Machine-learning estimates, not calculations

ML-predicted DFT-HSE06 gives a Mo dopant on a Hf site paired with an Y dopant on a Hf site (Mo_Hf–Y_Hf) in o-HfO2 (Pca21, #29) a binding energy (positive if they attract) (Mo_Hf(-3) + Y_Hf(-1) → Mo_Hf–Y_Hf(-4)) of -0.3 eV. ML-estimated DFT-HSE06 predicts that a vacancy of O next to interstitial Cr in α-quartz SiO2 (P3221) has a binding energy (positive if they attract) (v_O(+2) + Cr_i(+2) → v_O–Cr_i(+4)) of -2.39 eV. ML-DFT-HSE06 gives Lu on Si's site next to interstitial H in diamond cubic Si (Fd-3m) a binding energy (positive if they attract) (between neutral defects) of 1.79 eV. estimated DFT-HSE06 gives a Mg dopant on a Ga site paired with a vacant Ga site (Mg_Ga–Va_Ga) in hexagonal GaN a binding energy (positive if they attract) (Mg_Ga(-1) + v_Ga(-1) → Mg_Ga–v_Ga(-2)) of -0.31 eV.